{"compound": "orthorhombic NiCo2", "space_group": "No. 71", "method": "ML-DFT (r2SCAN)", "ΔE_f [eV per atom]": 0.01}